Estimated by a model fitted to DFT

crystal	functional	remark	ideal work of separation [J/m²]
AgMg(110) on rutile-structured TiO₂(101)	ML-estimated r²SCAN+rVV10	this method failed a lab check: a work of adhesion's change between two substrates	1.48
P63/mmc Re(0001) on P6422 TaSi2(10-11)	ML-estimated r²SCAN+rVV10	-	4.22